Va_Se^{0} in ferrous selenide (FeSe) (P4/nmm) (Se-rich) was studied in ML-r2SCAN+rVV10, where its defect formation enthalpy ΔHf equals 3.38 eV.
A neutral Zn vacancy in Pt2Zn5 (C2/c) (Zn-rich) was studied in ML-r2SCAN, where its defect formation enthalpy ΔHf equals 0.86 eV.
Within ML-r2SCAN, a neutral Ge vacancy in GeCuZn2 (Cmcm) (Ge-rich) is found to have a defect formation enthalpy ΔHf of 0.60 eV.
Within ML-r2SCAN, Va_N^{0} in Ta7Nb12N20 (tantalum niobium nitride) (P-6m2) (N-rich) is found to have a defect formation enthalpy ΔHf of 1.19 eV.
Within ML-r2SCAN, Va_In^{0} in In10Cr3O24 (indium chromium oxide) (C2) (In-rich) is found to have a defect formation enthalpy ΔHf of 6.67 eV.
Within ML-r2SCAN+rVV10, Va_K^{0} in RbKCuP (rubidium potassium copper phosphide) (P21/m) (K-rich) is found to have a defect formation enthalpy ΔHf of 1.27 eV.
Va_Si^{0} in Mg4Sc4Al5Si3Au3 (R3m) (Si-rich) was studied in ML-r2SCAN, where its defect formation enthalpy ΔHf equals 2.00 eV.
Va_Ge^{0} in Pt9Ge3Re5 (P-62m) (Ge-rich) was studied in ML-r2SCAN, where its defect formation enthalpy ΔHf equals 1.32 eV.
Within ML-r2SCAN, Va_N^{0} in La2CoIrN (lanthanum cobalt iridium nitride) (P4/mmm) (N-rich) is found to have a defect formation enthalpy ΔHf of 3.18 eV.
Within ML-r2SCAN, a neutral N vacancy in ZnMg2N2 (R-3m) (N-rich) is found to have a defect formation enthalpy ΔHf of 2.19 eV.
Within ML-r2SCAN, Va_N^{0} in B3AlN4 (P-4m2) (N-rich) is found to have a defect formation enthalpy ΔHf of 5.90 eV.
Within ML-r2SCAN, a neutral S vacancy in Al2TeS2 (I41md) (S-rich) is found to have a defect formation enthalpy ΔHf of 3.52 eV.
Within ML-r2SCAN, Va_Li^{0} in Mg-Li compound MgLi3 (P63/mmc) (Li-rich) is found to have a defect formation enthalpy ΔHf of 0.57 eV.
Va_Se^{0} in ordered W0.75Mo0.25Te1.5Se0.5 (P-6m2) (Se-rich) was studied in ML-r2SCAN+rVV10, where its defect formation enthalpy ΔHf equals 3.51 eV.
Va_Be^{0} in CsYBeSe3 (cesium yttrium beryllium selenide) (Cmcm) (Be-rich) was studied in ML-r2SCAN, where its defect formation enthalpy ΔHf equals 3.34 eV.
Va_Sr^{0} in Sr-Pt-Pd compound Sr2Pt4Pd3 (Cmce) (Sr-rich) was studied in ML-r2SCAN, where its defect formation enthalpy ΔHf equals 4.16 eV.
Within ML-r2SCAN+rVV10, a neutral P vacancy in RhPSe (Pna21) (P-rich) is found to have a defect formation enthalpy ΔHf of 3.22 eV.
Within ML-r2SCAN, Va_O^{0} in MgAl2TiO6 (magnesium aluminum titanium oxide) (Pna21) (O-rich) is found to have a defect formation enthalpy ΔHf of 6.48 eV.
Within ML-r2SCAN, a neutral Mg vacancy in Li18Mg11Sn9SbHS39 (P1) (Mg-rich) is found to have a defect formation enthalpy ΔHf of 3.75 eV.
Within ML-r2SCAN+rVV10, Va_Li^{0} in RbLiHfTe3 (rubidium lithium hafnium telluride) (Cmcm) (Li-rich) is found to have a defect formation enthalpy ΔHf of 1.90 eV.
Within ML-r2SCAN+rVV10, Va_Cu^{0} in BaCuCdSiTeSe3 (P1) (Cu-rich) is found to have a defect formation enthalpy ΔHf of 0.23 eV.
Within ML-r2SCAN, Va_Co^{0} in Zr-Co-Ru compound Zr2CoRu (Fm-3m) (Co-rich) is found to have a defect formation enthalpy ΔHf of 1.19 eV.
Within ML-r2SCAN, Va_O^{0} in AlRuO4 (aluminum ruthenium oxide) (P2/c) (O-rich) is found to have a defect formation enthalpy ΔHf of 3.20 eV.
Within ML-r2SCAN, Va_Cu^{0} in CdCuS3 (cadmium copper sulfide) (P21/c) (Cu-rich) is found to have a defect formation enthalpy ΔHf of 0.60 eV.
Va_Te^{0} in Ho6Te23P (Fm-3m) (Te-rich) was studied in ML-r2SCAN, where its defect formation enthalpy ΔHf equals -0.06 eV.
Within ML-r2SCAN, Va_N^{0} in HfZr3SnB2N2 (P63mc) (N-rich) is found to have a defect formation enthalpy ΔHf of 4.20 eV.
Va_Nd^{0} in Sr-Nd-Be-Rh compound SrNd2Be3Rh9 (Fmm2) (Nd-rich) was studied in ML-r2SCAN, where its defect formation enthalpy ΔHf equals 4.84 eV.
Va_S^{0} in Nb3TiS8 (niobium titanium sulfide) (Cm) (S-rich) was studied in ML-r2SCAN+rVV10, where its defect formation enthalpy ΔHf equals 2.03 eV.
Within ML-r2SCAN+rVV10, Va_Te^{0} in Cs2Ac2Lu6Zn3Te16 (Ama2) (Te-rich) is found to have a defect formation enthalpy ΔHf of 3.01 eV.
Va_O^{0} in TlRuO3 (thallium ruthenium oxide) (Fd-3m) (O-rich) was studied in ML-r2SCAN, where its defect formation enthalpy ΔHf equals 1.26 eV.
A neutral O vacancy in YMo16O44 (R-3) (O-rich) was studied in ML-r2SCAN, where its defect formation enthalpy ΔHf equals 4.11 eV.
Within ML-r2SCAN+rVV10, Va_Hg^{0} in Mn2HgTlTe4 (manganese mercury thallium telluride) (I-4) (Hg-rich) is found to have a defect formation enthalpy ΔHf of 1.17 eV.